Estimates from a network trained on simulations for known or invented materials:

Within ML-r2SCAN, SrCr2AsN2 (space group P-1) is found to have a largest spin moment within a sphere of 1.96 μB.

Li4V6Cu2Te3S9 (space group Pm) was studied in ML-r2SCAN, where its largest spin moment within a sphere equals 1.67 μB.

Within ML-r2SCAN, ThMn6GaGe5 (space group Amm2) is found to have a largest spin moment within a sphere of 3.41 μB.

GdGaBi (space group F-43m) was studied in ML-r2SCAN+rVV10, where its largest spin moment within a sphere equals 7.09 μB.

CrCo2 (space group Immm) was studied in ML-r2SCAN, where its largest spin moment within a sphere equals 2.13 μB.

CrBi2 (space group C2/m) was studied in ML-r2SCAN+rVV10, where its largest spin moment within a sphere equals 3.41 μB.

Within ML-r2SCAN+U, K2Fe4Ni3Cl12F5 (space group Pnc2) is found to have a largest spin moment within a sphere of 3.72 μB.

Lu4ZnCuGe2O12 (space group P21) was studied in ML-r2SCAN+U, where its largest spin moment within a sphere equals 0.71 μB.

Within ML-r2SCAN, Ba2Co9Cu5Si5Mo6 (space group P4/m) is found to have a largest spin moment within a sphere of 1.15 μB.

Within ML-r2SCAN, MgCoSi (space group P-62m) is found to have a largest spin moment within a sphere of 0.65 μB.

GeIr2O5 (space group Pmc21) was studied in ML-r2SCAN, where its largest spin moment within a sphere equals 0.32 μB.

FePt2Te6 (space group P3) was studied in ML-r2SCAN+rVV10, where its largest spin moment within a sphere equals 2.67 μB.

Mo5Cr (space group Cmmm) was studied in ML-r2SCAN, where its largest spin moment within a sphere equals 1.45 μB.

SrCoMg3 (space group Pm-3m) was studied in ML-r2SCAN, where its largest spin moment within a sphere equals 1.25 μB.

Cs2MnMoO2F6 (space group Cmmm) was studied in ML-r2SCAN+U, where its largest spin moment within a sphere equals 4.15 μB.

U3Cu4Pd4 (space group Immm) was studied in ML-r2SCAN, where its largest spin moment within a sphere equals 2.29 μB.

Co2GaGe (space group P4/mmm) was studied in ML-r2SCAN, where its largest spin moment within a sphere equals 0.88 μB.

Li7Fe5S10 (space group C2/c) was studied in ML-r2SCAN+rVV10, where its largest spin moment within a sphere equals 3.37 μB.

Within ML-r2SCAN, Eu3Ni4Sn4 (space group I-43m) is found to have a largest spin moment within a sphere of 6.89 μB.

LiTiVPd9 (space group P4/mmm) was studied in ML-r2SCAN, where its largest spin moment within a sphere equals 1.40 μB.

Within ML-r2SCAN, VNi9Ga2 (space group P4/mmm) is found to have a largest spin moment within a sphere of 0.36 μB.

Within ML-r2SCAN+U, MgMnTe2 (space group P21/m) is found to have a largest spin moment within a sphere of 4.43 μB.

Sr2YCoO6 (space group I4/mmm) was studied in ML-r2SCAN+U, where its largest spin moment within a sphere equals 1.67 μB.

HfCrRh4 (space group P4/mmm) was studied in ML-r2SCAN, where its largest spin moment within a sphere equals 2.72 μB.

Within ML-r2SCAN, Mg2Co3Ni (space group P63/mmc) is found to have a largest spin moment within a sphere of 1.84 μB.

CrPdPt4 (space group Pmmm) was studied in ML-r2SCAN, where its largest spin moment within a sphere equals 2.93 μB.

CoB3 (space group P-6m2) was studied in ML-r2SCAN, where its largest spin moment within a sphere equals 0.69 μB.

Within ML-r2SCAN+U, SrNiAs2O7 (space group P21/c) is found to have a largest spin moment within a sphere of 1.72 μB.

Within ML-r2SCAN, Ti2CoIr (space group P4/mmm) is found to have a largest spin moment within a sphere of 1.60 μB.

Hf2Fe3Cu (space group R-3m) was studied in ML-r2SCAN, where its largest spin moment within a sphere equals 2.41 μB.

FeRh5Cu4 (space group P4/mmm) was studied in ML-r2SCAN, where its largest spin moment within a sphere equals 3.35 μB.

CoWPoO6 (space group P21212) was studied in ML-r2SCAN+U+rVV10, where its largest spin moment within a sphere equals 2.66 μB.